# Properties predicted by machine learning for known or invented materials (not calculations)

According to ML-r2SCAN meta-GGA, La3AsTe2 in C2/m has an unscreened plasma frequency of 3.44 eV.
According to ML-r2SCAN meta-GGA, Sr2CrCu3 intermetallic in Fmmm has an unscreened plasma frequency of 3.25 eV.
At the ML-r2SCAN+rVV10 level, thorium indium antimonide (Th2InSb) in Cmcm shows an unscreened plasma frequency of 2.69 eV.
According to ML-r2SCAN meta-GGA, ZrFe5 intermetallic in P6/mmm has an unscreened plasma frequency of 4.33 eV.
According to ML-r2SCAN meta-GGA, MnNiZn intermetallic in Cmcm has an unscreened plasma frequency of 5.11 eV.
At the ML-r2SCAN meta-GGA level, Ta5Fe intermetallic in Cmmm shows an unscreened plasma frequency of 4.86 eV.
According to ML-r2SCAN meta-GGA, Y2Mg3 intermetallic in P4/mbm has an unscreened plasma frequency of 3.04 eV.
At the ML-r2SCAN meta-GGA level, La6Au2Hf in Cm shows an unscreened plasma frequency of 2.03 eV.